## Ga4CrTi (P6/mmm), (10-12) slab
ML-RPBE results
RPBE-calculated hydrogen adsorption energy ΔE_H*: -0.16 eV

## Pt5Al (P4/mmm), (2 1 0) slab
ML-BEEF-vdW, on RPBE's structures results
adsorption energy ΔE_ads of CO calculated with the BEEF-vdW functional: -1.66 eV

## MnY13Ge7Se7 (R3), (3-1-24) slab
ML-RPBE results
ΔE_ads(CO) at the RPBE level: -1.02 eV

## Ti4AlN3 MAX phase, (11-24) slab
an ML model of the study of adsorption in HSE06+D4 (starting from r²SCAN's structures) results
energy of adsorption of OH from the D4-corrected HSE06 hybrid functional: -2.37 eV

## Ru2RbAs2 (I4/mmm), (1 1 0) slab
an ML model of the study of adsorption in HSE06 (starting from r²SCAN's structures) results
E_ads of OH (HSE06): -0.53 eV

## LaPd5P2 (Immm), (011) surface
an ML model of the study of adsorption in HSE06 (starting from r²SCAN's structures) results
HSE06-calculated hydrogen adsorption energy ΔE_H: -0.43 eV

## Ru3Sc (P63/mmc), (21-30) slab
ML-r2SCAN meta-GGA results
oxygen adsorption energy calculated with the r²SCAN functional: -1.96 eV

## NbRu2As3 (P21/m), (10-1) surface
ML-r2SCAN meta-GGA results
hydrogen adsorption energy calculated with the r²SCAN functional: -0.21 eV

## Y3ZnN (Cmcm), (010) surface
ML-RPBE results
RPBE-calculated nitrogen adsorption energy ΔE_N*: -2.06 eV

## Os5S4 (I4/m), (1 1 0) slab
an ML model of the study of adsorption in HSE06 (starting from r²SCAN's structures) results
HSE06-calculated nitrogen adsorption energy ΔE_N: 0.35 eV

## Sn3Ca2 (P4/mbm), (0 0 1) slab
ML-RPBE results
RPBE-calculated nitrogen adsorption energy ΔE_N*: 0.48 eV

## Au4AgIr15 (P4/mmm), (1 0 1) slab
an ML model of the study of adsorption in HSE06+D4 (starting from r²SCAN's structures) results
HSE06-D4 Ead of H: -0.80 eV

## AlIn3O6 (Pnma), (1 3 0) slab
an ML model of the study of adsorption in HSE06+D4 (starting from r²SCAN's structures) results
energy of adsorption of OH from the D4-corrected HSE06 hybrid functional: 0.89 eV

## SnNbTi (P63/mmc), (10-10) slab
ML-RPBE results
RPBE-calculated nitrogen adsorption energy ΔE_N*: -2.46 eV

## dolomite-type MgSnB2O6, (01-12) slab
ML-r2SCAN meta-GGA results
CH3 adsorption energy (r2SCAN): 1.02 eV

## BaAs2O6 (P-31m), (10-12) surface
an ML model of the study of adsorption in HSE06+D4 (starting from r²SCAN's structures) results
HSE06-D4 Ead of Cl: 0.72 eV